formula; space group; functional; result
KLaHf2Ni2Pd2; Pmmm, no. 47; ML-r2SCAN; predicted E_gap 0.0 eV
BiMgNbO5; P2_1/c, no. 14; ML-r2SCAN; hole effective mass 4 m_e